None of the values below was calculated or measured; each is a machine-learned estimate of what the named method would yield. Some random noise has been added.

The short answer is that the estimated r2SCAN interface segregation energy (referenced to the dopant inside the semiconductor, negative if the best interface site attracts it) for IrSn2 on Si(110) with an extra copper atom between lattice sites at the interface (remark: an idealized interface) is -1.8 eV.
As for a single arsenic atom replacing Si at the interface of Si(110) with an overlayer of ZrC (remark: an idealized interface), the segregation energy (dopant energy at the best interface site minus that inside the semiconductor) with estimated r2SCAN comes out at -1.26 eV.
In this work, the binding energy (positive if they attract) (between neutral defects) for S_i–O_i in α-Ge at the estimated HSE06 level is 1.1 eV.
Estimated HSE06 predicts the vacancy-dopant cluster binding energy (amount by which the neutral cluster lies below all its isolated neutral parts) for a vacant site bordered by three S and one As in substitutional positions in diamond cubic silicon to be 10.6 eV.
We consider the (Al_Si–Mn_i) defect complex in zinc-blende SiGe (F-43m, cubic, chemically ordered alloy), for which the estimated HSE06 pairing energy for neutral defects (energy released on pairing) is 1.4 eV.
Modelling ruthenium at an interstitial site at an interface site in the TaC/Ge(110) stack (remark: an idealized interface) with estimated r2SCAN, one finds that the segregation energy (negative when the best interface site is more stable than a site inside the semiconductor) is -2.30 eV.
The predicted E_bind (positive if bound) for neutral defects for Pd on Sn's site next to interstitial Mn in rutile SnO2 (P42/mnm), using estimated HSE06, is 3.1 eV.
The estimated r2SCAN+rVV10 prediction for the relaxed work of separation (cost per unit area of detaching the film, with the impurity on the more favourable face) of NiAl(110) deposited over a sheet density of 8.1e14 chlorine atoms per cm² on Co2Si-type Ni2Si(210) (remark: this method has passed no lab check, and failed one on pairs that react) is 0.3 J/m².
In estimated HSE06, the binding energy of the complex (neutral pair from neutral constituents, > 0 is attractive) associated with a complex of a Nb atom occupying a Si lattice site and a Zn atom occupying a Si lattice site (Nb_Si–Zn_Si) in zinc blende SiGe (F-43m, No. 216, ordered arrangement of the alloy atoms) is about 1.1 eV.
With exchange and correlation described by estimated r2SCAN, the interface segregation energy for boron on the Si sublattice in the interfacial region of ScGe/SiGe(001) (remark: an idealized interface) is -1.2 eV.
We report the estimated HSE06 association energy (neutral pair from neutral constituents, positive means attraction) for F on Si's site next to Sn on Ge's site in zinc-blende SiGe (F-43m, an ordered alloy) as 0.6 eV.
When Te_O–Cu_i in B1 MgO is treated with estimated HSE06, the binding energy (positive if they attract) (between neutral defects) is 1.44 eV.
For an overlayer of W(110) on orthorhombic perovskite-type CaZrO3(001) with fluorine at 8.7 atoms per nm² at the buried interface (remark: this method failed a lab check: a work of adhesion's change between two substrates), the estimated r2SCAN+rVV10 interfacial work of separation is 2.12 J/m².
The segregation energy (best interface site versus semiconductor bulk, negative values favour pile-up) obtained with estimated r2SCAN for phosphorus at a site normally held by Si placed at the YB12-on-Si(110) interface (remark: an idealized interface) is -1.17 eV.
